Surrogate-model predictions

Calculations on the V_Hf-Cu_i complex in monoclinic HfO2 with ML-HSE06 yield a binding energy of the complex formed via v_Hf(-1) + Cu_i(+2) → v_Hf–Cu_i(+1) of 2.9 eV. With ML-HSE06, we obtain for interstitial O paired with a single Mn interstitial at nearest-neighbour distance in cubic BN (remark: shallow levels aren't counted) a +1/0 ionization level above the VBM of 3.77 eV. With ML-HSE06, we obtain for the 1NN complex of B occupying one Si site with substitutional Li on the Si site in orthorhombic Si2N2O a reaction energy gain for B_Si(0) + Li_Si(0) → B_Si–Li_Si(0) of 1.47 eV. Calculations on a complex of Li at a Ga site and Mo on the Ga site in β-Ga2O3 with surrogate HSE06 (remark: shallow levels aren't counted) yield a transition level for 0/-1 relative to the VBM of 2.91 eV. Calculations on vacancy-mediated As_O (V_O partner) in the +1 charge state in BeO [P63mc] (wurtzite) with ML-predicted HSE06 yield a migration energy of 3.41 eV. With surrogate HSE06, we obtain for Br substituting for Si with the F-on-C substitution as its nearest neighbour in 4H-SiC (remark: shallow levels aren't counted) a distance of the +1/0 level below the conduction band of 1.16 eV. Calculations on Co(i) in charge state 0 in ZnO [P63mc] (wurtzite) with ML-estimated r2SCAN yield a hopping barrier for long-range diffusion of 0.51 eV. With estimated HSE06, we obtain for P on Al's site next to interstitial Mn in α-Al2O3 a binding energy of the +4 complex of -1.14 eV. With ML-estimated HSE06, we obtain for a vacancy left by a missing P atom and Cu substituting for Ga on neighbouring sites in zinc-blende GaP (remark: shallow levels aren't counted) a (-1/-2) level measured from the valence band maximum of 1.88 eV. Calculations on Si on Zr's site next to interstitial K in monoclinic ZrO2 with ML-estimated HSE06 yield a binding energy evaluated at the host's own trapped hole's level of 0.2 eV. With ML-predicted HSE06, we obtain for As replacing an O atom paired with interstitial K in alpha-quartz SiO2 [P3221] (remark: shallow levels aren't counted) a (0/-2) level measured from the valence band maximum of 7.16 eV. With surrogate r2SCAN, we obtain for vacancy-assisted Ti on B sites (with V_B) in charge state 0 in BAs (zinc-blende) a kinetic barrier to long-range diffusion of 3.94 eV. With ML-predicted HSE06, we obtain for the Ba_Ga-W_Ga pair in InGaZnO4 [P2/m] (an ordered alloy) (remark: shallow levels aren't counted) a thermodynamic charge transition level (+2/+1) from the valence band of 2.43 eV. With ML-estimated r2SCAN, we obtain for interstitial Co diffusion in Sc2O3 [Ia-3] (bixbyite, charge +3) a kinetic barrier to long-range diffusion of 2.18 eV. Calculations on a nearest-neighbor pair of Cl at an O site and As on the O site in rutile TiO2 with estimated HSE06 yield a binding energy when E_F lies at mid-gap of 0.1 eV. Calculations on the Na_Si-S_O pair in hafnon, HfSiO4 with ML-HSE06 yield a binding energy in the neutral charge state of 4.18 eV.